Crystal	Space group	Case	Method	Remark	Result
a-HfO2 with a V3Fe metal gate, with 4.5 O/nm² at the interface	-	-	ML-r2SCAN meta-GGA	a learned potential made the glass; this method failed a lab check	effective work function 4.01 eV
a-GaAsSeS (atomic ratio Ga:As:Se:S = 8:11:69:12)	-	-	ML-HSE06 hybrid DFT	a learned potential made the glass	predicted gap without tail states 2.01 eV
CaLaFeWO6	P2_1	-	ML-r2SCAN+U, with HSE06's ε∞	-	static dielectric constant 23.6
Tl2PbZrSe4	I-42m	-	ML-HSE06 hybrid DFT	-	predicted band gap 1.79 eV
Cd3Mn4Si3O12Se	P-43n	-	ML-r2SCAN+U	-	electron effective mass 0.40 m_e
Mg2Zr3Ta5N10	Cmmm	(131) slab	an ML model of the study of adsorption in HSE06+D4 (starting from r2SCAN's structures)	-	adsorption energy of H2O by HSE06+D4 -1.15 eV
CeRu2CP	Cmcm	(011) slab	ML-r2SCAN meta-GGA	-	surface energy 1.78 J/m2
BaLiMgAlGa	P4/nmm	-	ML-r2SCAN meta-GGA	-	plasma frequency 4.04 eV
La6FeBi2	P-62m	(10-10) surface	ML-r2SCAN meta-GGA	-	work function 2.77 eV
fcc Al(111) on cubic BeSe(111)A	-	-	ML-r2SCAN+rVV10 with HSE06 band edges	this method failed a lab check	electron barrier 1.56 eV
Dy5Nb(BO3)6	P-1	(11-1) slab	an ML model of the study of adsorption in HSE06 (starting from r2SCAN's structures)	-	adsorption energy of NH3 by HSE06 -1.30 eV
MnMg3	P4_2/mnm	-	ML-r2SCAN meta-GGA	-	shear modulus 28.2 GPa
Cu3VS4	P-43m	F substituting for S (F_S), defect formation energy minimized over growth conditions	ML-r2SCAN with HSE06 band edges	further charges may be stable	formation energy with Fermi level in mid gap 1.76 eV
junction between Ge and ZnS0.25Se0.75, strained to ZnSe (001)	-	-	ML-HSE06+SOC	this method failed a lab check	hole barrier from the first layer into the second 1.59 eV
monolayer WSe2 on Mo(110)	-	-	ML-r2SCAN+rVV10	-	unrelaxed work of separation 1.32 J/m²
SrRh2Sn2	P4/nmm	single Sr ↔ Rh site swap, charge: 0	ML-r2SCAN meta-GGA	-	energy to exchange two nearby atoms 3.37 eV
a-Zr–Si–Al–O (23.5 at.% Zr, 5.8 at.% Si, 4.8 at.% Al and 65.9 at.% O)	-	-	ML-r2SCAN meta-GGA	a learned potential made the glass	static dielectric constant 17.3
ScNi on AlN(0001)	-	-	ML-r2SCAN with HSE06 band edges	this method failed a lab check	electron barrier 2.78 eV
C8H17N3O4S2	P2_1	-	ML-r2SCAN+rVV10	-	hole mass 10.9 m_e
Sc2GeSiH2	Amm2	-	ML-r2SCAN meta-GGA	-	resistivity at 300 K 20.6 μΩ cm
WAlSi	P3212	(2-1-11) surface	ML-r2SCAN meta-GGA	-	surface energy 2.27 J/m2
Gd(OH)Se	P21/m	-	ML-r2SCAN meta-GGA	-	electron effective mass 3.8 m_e
Zr2GaN	P63/mmc	(10-10) surface	ML-BEEF-vdW, on RPBE's structures	-	adsorption energy of Cl by BEEF-vdW -2.25 eV
InAl2H9	P6_3mc	-	ML-r2SCAN meta-GGA	-	bulk modulus 15.8 GPa
Mn13Ga5	C2/m	-	ML-r2SCAN meta-GGA	-	plasma frequency 2.18 eV
NaZn2(SeO3)2(OH)	P-1	-	ML-r2SCAN meta-GGA	-	hole mass 5.5 m_e
junction between InAs and In0.625Al0.3125Ga0.0625P, strained to In0.5625Al0.4375As (110)	-	-	ML-HSE06+SOC	this method failed a lab check	electron barrier from the first layer into the second 0.64 eV
Sr12SbP7O32	P2_1/c	-	ML-r2SCAN meta-GGA	-	formation energy -3.03 eV/atom
BaSbO(LaO3)	Pnma	-	ML-r2SCAN meta-GGA	-	electronic permittivity 4.15
a-HfO2 with a crystalline NbW metal gate	-	-	ML-r2SCAN meta-GGA	a learned potential made the glass; this method failed a lab check	effective work function 3.86 eV
C8H10N4O4	P-1	neutral O-site vacancy (V_O), under oxygen-rich conditions	ML-r2SCAN+rVV10	-	formation energy 2.23 eV
Cu3TaTeSe3	P-4	(110) slab, from the bulk band edges	ML-HSE06 hybrid DFT	-	ionization potential 5.01 eV